ML estimates for real and hypothetical materials (not calculations):

Q: What does ML-r2SCAN+rVV10 give for Na2CdSiS4 [P3m1] (at 300 K)?
A: The anharmonic phonon linewidth as a percentage of phonon frequency (weighted by heat capacity) is 5.62.

Q: What does ML-HSE give for NS2 [P2_1]?
A: The estimated energy gap including spin-orbit interaction is 2.23 eV.